Crystal	Symmetry	System	Method	Remark	Result
orthorhombic Sn12CdCa3Te16	Pmmn	-	ML-HSE06 hybrid DFT	-	predicted E_gap 0.47 eV
monoclinic RuMgNd2O6	P2_1/c	-	ML-r2SCAN meta-GGA	-	E_form -2.83 eV/atom
triclinic Ga2InK18Sb9(131) surface	P-1	from the bulk band edges	ML-r2SCAN+rVV10	-	ionisation energy 2.67 eV
orthorhombic Sn2ZnSr	Pnma	-	ML-r2SCAN meta-GGA	-	intrinsic resistivity at 300 K 62 uOhm cm
monoclinic FeSi31O64	C2	-	ML-r2SCAN meta-GGA	-	predicted E_gap 0.96 eV
monoclinic Gd5O7F	C2/m	-	ML-r2SCAN+rVV10	-	m_e* 1.43 m0
orthorhombic Sc2LuNdO6	Ibca	Sc self-interstitial	ML-DD-RSH-CAM	further charges may be stable; 4f levels left out	donor level (1+/0) above E_v 5.80 eV
Ta4ReN3	Amm2	-	ML-HSE06 hybrid DFT	-	predicted E_gap 0.00 eV
cubic Na2ReBr6 (sodium hexabromorhenate)	Fm-3m	-	ML-r2SCAN+rVV10	-	E_form -1.05 eV/atom
interface between Pd2Si and AlGaN2(0001)	-	-	ML-r2SCAN with HSE06 band edges	this method failed a lab check	electron injection barrier 1.95 eV
a-Al0.05As0.13S0.82	-	-	an ML model of a learned potential	-	ρ 2.29 g/cc
CoGa(110)/KPrS2(10-14) interface	-	-	ML-r2SCAN+rVV10	this method failed a lab check	separation work 0.89 J/m2
tetragonal SnZn2SiP4	I-4	vanadium dopant on a Sn site	ML-r2SCAN with HSE06 band edges	further charges may be stable	acceptor level (0/1−) above E_v 0.72 eV
a-Al0.74Mg0.26O1.37	-	-	ML-r2SCAN with HSE06's shift	a learned potential made the glass; this method failed a lab check	predicted Tauc-plot optical bandgap 5.16 eV
amorphous C94H6 at 2.308 g/cm³	-	-	ML-r2SCAN+rVV10	a learned potential made the glass	Young's modulus 294 GPa
amorphous Ta82Hf9Si5Ga4 oxide	-	-	ML-r2SCAN+rVV10	a learned potential made the glass	formation energy -3.04 eV/atom